Task: estimate the ML-HSE06 + SOC result for AlSb/Hg0.375Cd0.625Se0.5625Te0.4375 on Zn0.4375Cd0.5625Te(110).
Answer: predicted Eg(AlSb) 1.35 eV